Neural-network predictions for materials that may not exist.

tetragonal Pd4S(001)/cubic PbSe(111) | ML-r²SCAN+rVV10 with HSE06 band edges (remark: this method failed a lab check) | Schottky barrier to the conduction band: 0.07 eV